Estimated by a model fitted to DFT

ML-predicted r2SCAN+rVV10 predicts that an aluminum(111)/YB-terminated yttrium diboride (11−21) stack (remark: this method has passed no lab check, and failed one on pairs that react) has a work of separation (WoS) of 2.3 J/m². ML-predicted r2SCAN+rVV10 gives a tungsten disilicide (101) [I4/mmm]/PtSn2(111) [Fm-3m] junction a work of interfacial separation of 1.4 J/m².